A fitted model's guesses for materials that may not exist (not simulated directly).

We ran ML-r2SCAN+rVV10 on cubic HfRu(110) on cubic InP(100) (remark: this method failed a lab check) and found that its work of separation W_sep is 3.0 J m-2.
When cubic MgS(100) on orthorhombic La2TiO5(001) is calculated with ML-r2SCAN+rVV10 (remark: this method failed a lab check), the work of separation W_sep is 1.1 J m-2.